Estimates for ideal, clean interfaces

Cu3Au(111) on YAlO3(100) (orthorhombic perovskite structure) / ML-predicted r2SCAN+rVV10 (remark: this method failed a lab check: a work of adhesion's change between two substrates) / work of separation 1 J/m²
P63/mmc Cr2AlC(0001) on Pm-3m Ni3Ge(100) / ML-predicted r2SCAN+rVV10 / work of separation 5.9 J/m²
V (100) [Im-3m] on top of CaHCl (001) [P4/nmm] / ML-predicted r2SCAN+rVV10 (remark: this method failed a lab check: work of separation) / work of separation 0.5 J/m²
TiGe2 (111) [Fddd] on top of TiB (001) [Pnma] / ML-predicted r2SCAN+rVV10 / work of separation 3.3 J/m²